Rough figures, taken from calculations and perturbed at random

Calculations on the complex formed by a Ta atom occupying a Hf lattice site and a C atom occupying an O lattice site in m-hafnia with approximate HSE06 yield an Eb (C_O[2-] + Ta_Hf[1+] → (C_O–Ta_Hf)[1-], > 0 is attractive) of 1.83 eV. Calculations on the complex formed by interstitial H and an Al atom occupying a Zn lattice site in wurtzite zinc oxide [P63mc] with approximate HSE06 yield an Eb (neutral defects, > 0 is attractive) of -0.69 eV.